tetragonal BaMg$_{2}$As$_{2}$ in I4/mmm, T = 300 K by ML-DFT (r2SCAN) => κ$_{lat}$ without phonon-isotope scattering 3.14 W/(m·K)
rhombohedral Zr$_{2}$W$_{3}$Os in R$\bar{3}$m by ML-DFT (r2SCAN) => intrinsic resistivity at 300 K 27.4 μΩ-cm
KTa$_{x}$Sb$_{1-x}$O$_{3}$ (x = 0.5)/PbHfO$_{3}$ heterojunction, coherently strained to (001)-oriented SrTiO$_{3}$ by an ML model of a dielectric-dependent hybrid+SOC (remark: this method failed a lab check) => conduction band step from KTa$_{0.5}$Sb$_{0.5}$O$_{3}$ to PbHfO$_{3}$ -0.92 eV
Zn$_{x}$Cd$_{1-x}$S (x = 0.8125)/GaAs$_{1-x}$P$_{x}$ (x = 0.375) heterojunction, coherently strained to (001)-oriented ZnSe by ML-HSE06+SOC (remark: this method failed a lab check) => valence band step from GaAs$_{0.625}$P$_{0.375}$ to Zn$_{0.8125}$Cd$_{0.1875}$S -1.29 eV
AgBa3F7 in C2/m by ML-DFT (r2SCAN) => m$_{e}$* 0.69 m₀
Y(0001) on BeO(10−10) (wurtzite structure) by ML-r²SCAN+rVV10 (remark: this method failed a lab check) => W$_{sep}$ 1.09 J m⁻²
hexagonal HfSe$_{2}$Cl$_{8}$F$_{4}$ in P6$_{3}$cm by ML-r²SCAN+rVV10 => E$_{form}$ -1.60 eV/atom
LuGeF7 in P21 by ML-hybrid DFT (HSE06) => optical dielectric constant 2.14
(10$\bar{5}$)-oriented monoclinic Mg$_{3}$Sn$_{3}$HgPoPd surface in Pm by an ML model of the study of adsorption in HSE06+D4 (starting from r²SCAN+rVV10's structures) => energy of adsorption of COOH from the D4-corrected HSE06 hybrid functional -1.19 eV
PbHfO$_{3}$/K$_{x}$Ag$_{1-x}$TaO$_{3}$ (x = 0.5) heterojunction, coherently strained to (001)-oriented LaScO$_{3}$ by an ML model of a dielectric-dependent hybrid+SOC (remark: this method failed a lab check) => conduction band step from PbHfO$_{3}$ to K$_{0.5}$Ag$_{0.5}$TaO$_{3}$ -0.43 eV
rhombohedral NaMn$_{2}$Te$_{4}$ in R$\bar{3}$m, (Mn_Na + Na_Mn) defect complex, charge: 0 by ML-DFT (r2SCAN) => formation energy of a pair of neighbouring anti-site defects 0.43 eV
TlH2SCl in R3 by ML-r²SCAN+rVV10 => effective mass of a hole (m*$_{h}$) 1.03 m₀
tetragonal Mn$_{2}$CoNiGe$_{2}$ in P4/mbm by ML-DFT (r2SCAN) => intrinsic resistivity at 300 K 35.0 μΩ-cm
film of a-Hf$_{0.6}$Ti$_{0.4}$O$_{2}$ on ML MoTe$_{2}$ by ML-r²SCAN with hybrid band edges (remark: a learned potential made the glass; this method failed a lab check) => electron injection barrier 0.76 eV
Ge$_{0.95}$Si$_{0.05}$O$_{x}$N$_{y}$ glass (N/(N+O) = 0.15) by ML-r²SCAN+rVV10 (remark: a learned potential made the glass) => density (d) 3.92 g cm⁻³
La2F5 in P21/m by ML-r²SCAN+rVV10 => predicted E$_{g}$ 1.15 eV
monoclinic Hf$_{2}$Zr$_{3}$N$_{4}$ in C2/m by ML-DFT (r2SCAN) => intrinsic resistivity at 300 K 43.2 μΩ-cm
C2221 Y3TaO7(010) on R-3m LaCuO2(01-12) by ML-r²SCAN+rVV10 (remark: this method failed a lab check) => W$_{sep}$ 1.28 J m⁻²
Os(0001) on BaWO4(001) (scheelite structure) by ML-r²SCAN+rVV10 (remark: this method failed a lab check) => W$_{sep}$ 0.86 J m⁻²
hexagonal Ti$_{2}$Ir$_{5}$Pt in P6/mmm by ML-DFT (r2SCAN) => plasma frequency 4.34 eV
rhombohedral Cs$_{2}$NaP$_{3}$O$_{9}$ in R3 by ML-DFT (r2SCAN) => electronic dielectric permittivity ε$_{el}$ (r2SCAN meta-GGA) 2.27
Y2FeSbO7 in Imma, Br on O's site, in the growth that favours it most by ML-r²SCAN with HSE06 band edges (remark: further charges may be stable) => defect formation energy at mid-gap 2.58 eV
2L-ZnISe$_{3}$ by ML-r²SCAN+rVV10 (remark: this method failed a lab check) => work of separation W$_{sep}$ 0.277 J m⁻²
rhombohedral Ba$_{3}$Y$_{4}$Zn$_{5}$PdRu$_{2}$ in R$\bar{3}$m by ML-DFT (r2SCAN) => plasma frequency 2.55 eV